Surrogate-model predictions

{"formula": "Fm-3m Cu (110)/Pa-3 PtAs2 (100) interface", "xc": "ML-estimated r²SCAN+rVV10", "remark": "this method failed a lab check: work of separation", "W_sep [J/m^2]": 2.3}
{"formula": "P6/mmm CoSn (0001)/P-3m1 CaI2 (0001) interface", "xc": "ML-estimated r²SCAN+rVV10", "remark": "this method failed a lab check: work of separation", "W_sep [J/m^2]": 0.3}
{"formula": "Pm-3m NbIr3 (110)/I4/mmm Na3PaF8 (110) interface", "xc": "ML-estimated r²SCAN+rVV10", "remark": "this method failed a lab check: work of separation", "W_sep [J/m^2]": 0.9}
{"formula": "Pm-3m ScPt (110)/P63/mmc Pr (0001) interface", "xc": "ML-estimated r²SCAN+rVV10", "W_sep [J/m^2]": 2.2}